Estimates, from a fitted model

Table. ML-estimated linear thermal expansion coefficient [10⁻⁶/K].
Pt0.33Ir0.67, 6.9
Ag6PbO4, 13.5
Sc0.87V0.13, 10.3
Zr2EuKO6, 7.2
Eu5GeCl6O4, 16.2
Ir0.2Ru0.8, 6.5
SbFeTeO6, 8.2
LiGdF4, 13.3